Estimates from a network trained on simulations.

| Formula | Symmetry | Method | Poisson's ratio |
|---|---|---|---|
| Y-Ir-Ag compound Y4Ir3Ag | R-3m, No. 166 | ML-r2SCAN | 0.345 |
| B1 Bi1 Fe7 P1 | Fm-3m, No. 225 | ML-r²SCAN+rVV10 | 0.345 |
| Ti-Co-Cu-Bi compound TiCo2Cu14Bi7 | Pmmm, No. 47 | ML-r2SCAN | 0.340 |
| scandium niobium indium nitride (Sc3Nb2In3N4) | Pmna, No. 53 | ML-r2SCAN | 0.253 |
| Ca-Ru-Sn compound Ca2RuSn3 | P63/mmc, No. 194 | ML-r2SCAN | 0.234 |
| Ca-Zn-Al compound Ca2ZnAl3 | Cm, No. 8 | ML-r2SCAN | 0.194 |
| erbium niobium chromium boride (ErNb5Cr4B4) | P6/mmm, No. 191 | ML-r2SCAN | 0.238 |
| Sr-Ru-Ga compound Sr2RuGa2 | Immm, No. 71 | ML-r2SCAN | 0.299 |
| Pd6Au3Ga | P21/m | ML-r2SCAN | 0.394 |
| As1 Co3 Ge3 Pd1 Sr2 | Cmmm, No. 65 | ML-r2SCAN | 0.238 |
| Li-Tb-Mg compound LiTb6Mg22 | R3m, No. 160 | ML-r2SCAN | 0.256 |
| KBa4Sb3O | I4/mcm | ML-r²SCAN+rVV10 | 0.236 |
| C3 Cs1 Hg1 N3 S3 | P21/m, No. 11 | ML-r2SCAN | 0.303 |
| As1 I1 K3 O5 Tm1 | R3c, No. 161 | ML-r2SCAN | 0.273 |
| O5 Pt1 S2 | C2/c, No. 15 | ML-r²SCAN+rVV10 | 0.290 |
| La4 N1 P2 W1 | P-3m1, No. 164 | ML-r2SCAN | 0.288 |
| C6 Cs2 In1 K1 N6 | P21/c, No. 14 | ML-r2SCAN | 0.358 |
| Th-Zn-Ga compound Th2ZnGa3 | Fmmm, No. 69 | ML-r²SCAN+rVV10 | 0.210 |
| lanthanum tin telluride (La5Sn3Te) | P63/mcm, No. 193 | ML-r2SCAN | 0.252 |
| Cu1 O3 Si1 | Pmma, No. 51 | ML-r²SCAN+U | 0.263 |
| C10H18MgF2N2O4 | P21/c, No. 14 | ML-r²SCAN+rVV10 | 0.291 |
| Cu2 Ge1 In1 | R3m, No. 160 | ML-r2SCAN | 0.364 |
| Sc3RuAl3Ge2 | P-62m | ML-r2SCAN | 0.212 |
| Ta-Co-Ru-In compound TaCoRuIn | F-43m, No. 216 | ML-r2SCAN | 0.313 |
| Sc-Ni-Al compound ScNi6Al | P4/mmm, No. 123 | ML-r2SCAN | 0.296 |
| O8 P2 Sr1 V1 | P-1, No. 2 | ML-r²SCAN+U | 0.225 |
| Zr3Co2Ni8Ru4O | R3m | ML-r2SCAN | 0.320 |
| Ba3 Ca9 Si2 Sn4 | Pmc21, No. 26 | ML-r2SCAN | 0.225 |
| Sn-Mn-W compound SnMn6W | Amm2, No. 38 | ML-r2SCAN | 0.258 |
| Co1 O6 Sn1 Te1 | P-31c, No. 163 | ML-r²SCAN+U | 0.304 |
| scandium niobium silicide (Sc2Nb3Si3) | P63/mcm, No. 193 | ML-r2SCAN | 0.241 |
| calcium tin oxide (CaSn3O4) | P-62c, No. 190 | ML-r2SCAN | 0.279 |